Estimated by a model fitted to DFT

Within surrogate r2SCAN+rVV10, Pm-3m MgPd(110) on C2/m CuNbO3(110) (remark: this method failed a lab check: work of separation) is found to have a work of separation W_sep of 1.34 J m-2.
an IrP3(100)/orthorhombic perovskite BaTiO3(100) stack was studied in surrogate r2SCAN+rVV10, where its work of separation W_sep equals 1.14 J m-2.
Within surrogate r2SCAN+rVV10, an Ag(111)/Nb4O5(201) stack is found to have a work of separation W_sep of 1.35 J m-2.
Fm-3m LiCl(100) on P4/nmm NdOCl(001) was studied in surrogate r2SCAN+rVV10, where its work of separation W_sep equals 0.21 J m-2.
an Al(111)/CuS(0001) stack was studied in surrogate r2SCAN+rVV10, where its work of separation W_sep equals 1.57 J m-2.
Within surrogate r2SCAN+rVV10, I4/mcm Mo5Si3(100) on I4/mcm Nb5Si3(100) is found to have a work of separation W_sep of 5.96 J m-2.
Within surrogate r2SCAN+rVV10, a RuO2(100)/Li3Sb(111) stack (remark: this method failed a lab check: work of separation) is found to have a work of separation W_sep of 1.63 J m-2.
a Co2MnGa(100)/PtIn2(111) stack was studied in surrogate r2SCAN+rVV10, where its work of separation W_sep equals 2.55 J m-2.